According to ML-r2SCAN, Zr21Al28Cu14Bi3Rh (R-3m, #166) has a bulk elastic modulus of 122 GPa.
According to ML-r2SCAN+rVV10, hexagonal Co(0001) grown on HfO2(100) (Pca21) (remark: this method failed a lab check) has a work of interfacial separation of 1.55 J/m^2.
At the ML-r2SCAN with HSE06 band edges level, LaCu2 on InAlP2(001) (remark: this method failed a lab check) shows a Schottky barrier to the conduction band of 0.75 eV.
According to an ML model of a learned potential, a-SiAlSrOxNy (Si:Al:Sr = 74:20:6, O:N = 65:35) has a density ρ of 2.79 g/cc.